Task: estimate the ML-r2SCAN+rVV10 with HSE06 band edges result for P4/nmm LiOH(001) on Pm-3m BaZrO3(100).
Answer: valence band offset Ev(LiOH) − Ev(BaZrO3) -1.4 eV

Q: What does ML-DFT (r2SCAN) give for amorphous Fe65Co29Zr6 (remark: a learned potential made the glass)?
A: The ρ is 7.9 g/cm3.

Task: estimate the ML-DFT (r2SCAN) result for RuInAl2La11Ca2(-112) surface [P-1].
Answer: WF 2.9 eV

Task: estimate the ML-r2SCAN+rVV10 result for TaRb2OCl5 [I4mm].
Answer: effective hole mass 2.1 mₑ

Task: estimate the ML-r2SCAN+U result for NiLiTe2O8 [P-1].
Answer: effective hole mass 4 mₑ

Task: estimate the ML-r2SCAN+U result for Cu2V4Hf2O13 [Cmme].
Answer: shear modulus 73 GPa

Task: estimate the ML-r2SCAN+rVV10 result for glassy silicon bismuth oxide (Si0.76Bi0.24O1.88) (remark: a learned potential made the glass).
Answer: ρ 3.9 g/cm3

Q: What does ML-r2SCAN with HSE06's shift give for glassy hafnium aluminum silicon oxide (Hf0.87Al0.09Si0.04O1.955) (remark: a learned potential made the glass; this method failed a lab check)?
A: The estimated band gap energy by the Tauc method is 5.5 eV.